Surrogate-model predictions

hexagonal LiPd(10-10)/rhombohedral Zr3O(10-11) stack / estimated r2SCAN+rVV10 / work per unit area to separate the interface into two free surfaces: 3.1 J/m2
B2 NdZn(100)/rhombohedral BaGeF6(10-10) stack / estimated r2SCAN+rVV10 (remark: this method failed a lab check: work of separation) / work per unit area to separate the interface into two free surfaces: 1.4 J/m2
TiAl3-type NbGa3(112)/TaN(10-11) [P-62m] stack / estimated r2SCAN+rVV10 / work per unit area to separate the interface into two free surfaces: 2.7 J/m2
B2 HoHg(110)/orthorhombic ScAlN2(100) [wurtzite (11-20)] stack / estimated r2SCAN+rVV10 (remark: this method failed a lab check: work of separation) / work per unit area to separate the interface into two free surfaces: 1.9 J/m2
orthorhombic La3TaO7(100)/orthorhombic K2Se3(010) stack / estimated r2SCAN+rVV10 / work per unit area to separate the interface into two free surfaces: 1.3 J/m2
trigonal Ta2C(01-11)/cubic LaMg2(111) stack / estimated r2SCAN+rVV10 / work per unit area to separate the interface into two free surfaces: 2.7 J/m2
P21/c LaVO4(001) on C2/c LuNbO4(010) / estimated r2SCAN+rVV10 / work per unit area to separate the interface into two free surfaces: 1.3 J/m2
tetragonal Pd4Se(110)/tetragonal CoPt(001) stack / estimated r2SCAN+rVV10 / work per unit area to separate the interface into two free surfaces: 3.4 J/m2
B2 NdZn(111)/CrSi2-type NbGe2(0001) stack / estimated r2SCAN+rVV10 / work per unit area to separate the interface into two free surfaces: 2.9 J/m2
hexagonal TaB2(0001)/orthorhombic TiGe2(111) stack / estimated r2SCAN+rVV10 / work per unit area to separate the interface into two free surfaces: 3.8 J/m2
V(110) on WSi2(001) (molybdenum disilicide structure) / estimated r2SCAN+rVV10 (remark: this method has passed no lab check, and failed one on pairs that react) / reversible work per unit area to separate the interface into two free surfaces: 4.8 J/m2
tetragonal YB4(001)/cubic Nb3Ge(100) stack / estimated r2SCAN+rVV10 / work per unit area to separate the interface into two free surfaces: 4.5 J/m2
Ce(001) on top of Ta-ended ε-TaN-structured TaN(0001) / estimated r2SCAN+rVV10 (remark: this method has passed no lab check, and failed one on pairs that react) / reversible work per unit area to separate the interface into two free surfaces: 4.1 J/m2
body-centered cubic Na(100)/tetragonal CrO2(110) stack / estimated r2SCAN+rVV10 / work per unit area to separate the interface into two free surfaces: 2.1 J/m2
tetragonal Ta4N5(001)/cubic Mo3Ga(100) stack / estimated r2SCAN+rVV10 / work per unit area to separate the interface into two free surfaces: 3.6 J/m2
R-3c LaAlO3(0001) on P42/mnm MgF2(101) / estimated r2SCAN+rVV10 / work per unit area to separate the interface into two free surfaces: 1.3 J/m2